Sr<sub>3</sub>Be<sub>2</sub>TiSi<sub>2</sub>Bi<sub>6</sub>O<sub>20</sub> (P-3c1)
functional: ML-DFT (r2SCAN)
hole mass: 3.9 m_e

hafnium triselenide (Cmcm)
functional: ML-r²SCAN+rVV10
hole mass: 0.54 m_e

Mg2VSeO6 (P21/c)
functional: ML-r²SCAN+U
hole mass: 5.5 m_e

Co<sub>3</sub>ReO<sub>5</sub>Cl<sub>2</sub> (Cmcm)
functional: ML-DFT (r2SCAN)
hole mass: 7.3 m_e

rhombohedral BiFeAl2O6 (No. 146)
functional: ML-r²SCAN+U
hole mass: 2.91 m_e

K2BaNpO5 (Immm)
functional: ML-DFT (r2SCAN)
hole mass: 28.3 m_e

Cs<sub>4</sub>Rb<sub>4</sub>HgGe<sub>3</sub>I<sub>16</sub> (P-4)
functional: ML-r²SCAN+rVV10
hole mass: 1.32 m_e

CsMg<sub>4</sub>P<sub>3</sub> (P4/mmm)
functional: ML-r²SCAN+rVV10
hole mass: 1.14 m_e

Cu<sub>6</sub>Mg<sub>3</sub>Sb<sub>4</sub>S<sub>12</sub> (R3)
functional: ML-DFT (r2SCAN)
hole mass: 1.49 m_e

In<sub>2</sub>Cu<sub>4</sub>Te<sub>2</sub>O<sub>9</sub> (P2<sub>1</sub>/c)
functional: ML-DFT (r2SCAN)
hole mass: 8.2 m_e

Li<sub>3</sub>AlGeO<sub>5</sub> (Pna2<sub>1</sub>)
functional: ML-DFT (r2SCAN)
hole mass: 7.1 m_e

La<sub>2</sub>ZnZrO<sub>6</sub> (Pnnn)
functional: ML-DFT (r2SCAN)
hole mass: 1.30 m_e